crystal; space group; functional; ρλ [×10⁻¹⁶ Ω m²]
Ba2PuIrO6; R-3; ML-r2SCAN; 153
CaGa2Pt9O7; P4/mmm, tetragonal; ML-r2SCAN; 28
Al5Re6Cu; P-6m2, hexagonal; ML-r2SCAN; 13
CaIrGa4; Pmma; ML-r2SCAN; 24
SnCo8; I4/mmm, tetragonal; ML-r2SCAN; 11
Sc2Mg7; Cmcm, orthorhombic; ML-r2SCAN; 20
Ga2Mn5B4; Fmmm; ML-r2SCAN; 24
Cr2Pd3Cu; P4/mmm, tetragonal; ML-r2SCAN; 14
CoGaSn; I4/mmm, tetragonal; ML-r2SCAN; 17
HfPdAl2; Ima2, orthorhombic; ML-r2SCAN; 32
Mn4CNS2; P-3m1, trigonal; ML-r2SCAN; 31
Ca2Co4AlSi3; P-4m2, tetragonal; ML-r2SCAN; 18
Y5In4Ga; P4/mmm, tetragonal; ML-r2SCAN; 24
Mg2Sn2Ge3W2; C2/m, monoclinic; ML-r2SCAN; 28
ScUZn3; P-6c2; ML-r2SCAN; 31
Sc4Ta3As2CN4; P6/mmm, hexagonal; ML-r2SCAN; 22
Sr3CuP4; Immm, orthorhombic; ML-r2SCAN; 51
V6PtAu5; Cm; ML-r2SCAN; 19
ZnAg2MnS4; I-42m; ML-r2SCAN; 41
CoTiN2; I41/amd, tetragonal; ML-r2SCAN; 18
Zr4SnGeC2; P-6m2, hexagonal; ML-r2SCAN; 16
Co2AlZn; Cmm2, orthorhombic; ML-r2SCAN; 14
BaSrPdGe; R3m; ML-r2SCAN+rVV10; 38
Pd2P; P-3m1, trigonal; ML-r2SCAN; 11